At the ML-r2SCAN level, Ba$_2$Pt$_6$Ge$_3$ [P$\bar{6}$2m, no. 189] shows a lowest plasma frequency of 2.53 eV. At the ML-r2SCAN level, BaPdRuO$_6$ [P312, no. 149] shows a bulk over shear modulus of 3.03. At the ML-r2SCAN level, Tm$_4$AsTe$_2$Se [P2/m, no. 10] shows a reflectance (633 nm) of 33.2 %. According to ML-r2SCAN, CeNi [Cmcm] has a sunlight absorbed by an opaque piece of 40.2 %. According to ML-r2SCAN+U, LaIn(PO4)2 [C2] has a hole mass (along c) of 3.1 m_e. At the ML-HSE06, of the electrons alone, at long wavelengths level, Mg3Tl6Cu12O13 [C2/m] shows a birefringence of 0.155. According to ML-r2SCAN, Ca$_2$AlO$_3$F [P4/nmm, no. 129] has a predicted gap slope with log volume of -3.75 eV. At the ML-r2SCAN+rVV10 level, Ca$_{12}$Bi$_4$AsN$_3$ [Im$\bar{3}$m, no. 229] shows a distance to the next valence band of 0.000 eV. According to ML-r2SCAN+rVV10, AgZnIF4 [C2/m] has a hole density of states mass of 4.2 m_e. According to ML-r2SCAN shifted to the HSE06 gap, Fr$_2$YAgBr$_6$ [P$\bar{1}$, no. 2] has a Abbe number of 29.7. At the ML-r2SCAN level, Ca$_2$HfB$_2$Pd$_3$Pt$_9$C [P$\bar{6}$, no. 174] shows a volume of 15.4 Å³ per atom. According to ML-r2SCAN+U, In2NiO4 [Pnma] has a magnetisation of 0.000 T.